amorphous Se36Te31Nb24In9
functional: ML-r²SCAN+rVV10
remark: a learned potential made the glass
bond length averaged over all bonds: 2.652 Å

amorphous HfO2-Y2O3 (molar ratio 73.4:26.6)
functional: ML-r²SCAN+rVV10
remark: a learned potential made the glass
bond length averaged over all bonds: 2.193 Å

amorphous Hf0.75Ti0.25O0.88N0.75
functional: ML-r²SCAN+rVV10
remark: a learned potential made the glass
bond length averaged over all bonds: 2.107 Å

amorphous Sr56Y31Hf13 oxide
functional: ML-r²SCAN+rVV10
remark: a learned potential made the glass
bond length averaged over all bonds: 2.398 Å

amorphous Si66P22Li12 oxide
functional: ML-r²SCAN+rVV10
remark: a learned potential made the glass
bond length averaged over all bonds: 1.637 Å

amorphous Ga2O3-In2O3-HfO2 (molar ratio 48.6:41.9:9.5)
functional: ML-r²SCAN+rVV10
remark: a learned potential made the glass
bond length averaged over all bonds: 2.029 Å

amorphous Fe51Al26Ga23 oxide
functional: ML-r²SCAN+rVV10
remark: a learned potential made the glass
bond length averaged over all bonds: 1.936 Å

amorphous As7Ge4S89
functional: ML-r²SCAN+rVV10
remark: a learned potential made the glass
bond length averaged over all bonds: 2.127 Å

amorphous Al0.58Zr0.23Hf0.19O1.31N0.27
functional: ML-r²SCAN+rVV10
remark: a learned potential made the glass
bond length averaged over all bonds: 1.976 Å

amorphous GeO2-SiO2-MgO (molar ratio 74:18:8)
functional: ML-r²SCAN+rVV10
remark: a learned potential made the glass
bond length averaged over all bonds: 1.756 Å

amorphous In2O3-SnO2-SiO2 (molar ratio 58.7:27:14.3)
functional: ML-r²SCAN+rVV10
remark: a learned potential made the glass
bond length averaged over all bonds: 2.107 Å

amorphous Co61B21P12W6
functional: ML-r²SCAN
remark: a learned potential made the glass
bond length averaged over all bonds: 2.394 Å

amorphous Ga44Ge36Si20 oxide
functional: ML-r²SCAN+rVV10
remark: a learned potential made the glass
bond length averaged over all bonds: 1.793 Å

amorphous B0.67Al0.33O0.45N0.7
functional: ML-r²SCAN+rVV10
remark: a learned potential made the glass
bond length averaged over all bonds: 1.621 Å

amorphous Si0.93Al0.07O0.52N0.96
functional: ML-r²SCAN+rVV10
remark: a learned potential made the glass
bond length averaged over all bonds: 1.716 Å

amorphous TiO2-Ta2O5-BaO (molar ratio 71.2:25:3.8)
functional: ML-r²SCAN+rVV10
remark: a learned potential made the glass
bond length averaged over all bonds: 1.996 Å

amorphous In71Lu13Ge10Zn6 oxide
functional: ML-r²SCAN+rVV10
remark: a learned potential made the glass
bond length averaged over all bonds: 2.131 Å

amorphous B18Ge12Te70
functional: ML-r²SCAN+rVV10
remark: a learned potential made the glass
bond length averaged over all bonds: 2.574 Å

amorphous Se66Sb20Ge9In5
functional: ML-r²SCAN+rVV10
remark: a learned potential made the glass
bond length averaged over all bonds: 2.559 Å

amorphous Cr45Fe38B17
functional: ML-r²SCAN
remark: a learned potential made the glass
bond length averaged over all bonds: 2.542 Å

amorphous Te44Zn36H20 oxide
functional: ML-r²SCAN+rVV10
remark: a learned potential made the glass
bond length averaged over all bonds: 1.941 Å

amorphous HfO2-Ta2O5-BaO (molar ratio 75:13.6:11.4)
functional: ML-r²SCAN+rVV10
remark: a learned potential made the glass
bond length averaged over all bonds: 2.179 Å

amorphous Sc2O3-MgO-ZrO2 (molar ratio 43.9:46:10.1)
functional: ML-r²SCAN+rVV10
remark: a learned potential made the glass
bond length averaged over all bonds: 2.079 Å

amorphous As48Ge26Se26
functional: ML-r²SCAN+rVV10
remark: a learned potential made the glass
bond length averaged over all bonds: 2.460 Å